Machine-learning estimates, not calculations

formula, symmetry, system, method, result
zinc-blende ZnSe, F-43m, Be on Zn's site next to In on Zn's site, estimated hybrid DFT (HSE06), binding energy (positive if they attract) (Be_Zn(0) + In_Zn(+1) → Be_Zn–In_Zn(+1)) 0.1 eV
HfO2, Pca21, F on O's site next to Na on Hf's site, ML-estimated hybrid DFT (HSE06), binding energy (positive if they attract) (F_O(-1) + Na_Hf(-3) → F_O–Na_Hf(-4)) 0.42 eV
CuAu-I ordered In0.5Ga0.5As, -, "Sc dopant on an In site paired with a Br dopant on an As site, long-range-ordered alloy", surrogate hybrid DFT (HSE06), binding energy (positive if they attract) (Fermi level at the valence band's top) 0.09 eV
InGaZnO4, P2/m, "Mg_Zn-O_i pair, an ordered alloy", ML-hybrid DFT (HSE06), binding energy (positive if they attract) (Mg_Zn(0) + O_i(+1) → Mg_Zn–O_i(+1)) 0.11 eV
diamond cubic Si, Fd-3m, Al_Si-Bi_Si pair, estimated hybrid DFT (HSE06), binding energy (positive if they attract) (Al_Si(-1) + Bi_Si(+1) → Al_Si–Bi_Si(0)) 0.67 eV
wurtzite BeO, -, P_O-C_i pair, estimated hybrid DFT (HSE06), binding energy (positive if they attract) (between neutral defects) 3.66 eV
beta-Ga2O3, C2/m, Li_Ga-Ga_i pair, ML-predicted hybrid DFT (HSE06), binding energy (positive if they attract) (between neutral defects) 8.34 eV
alpha-quartz SiO2, P3_221, B_Si-Vac_Si pair, ML-hybrid DFT (HSE06), binding energy (positive if they attract) (B_Si(-1) + v_Si(-4) → B_Si–v_Si(-5)) -2.08 eV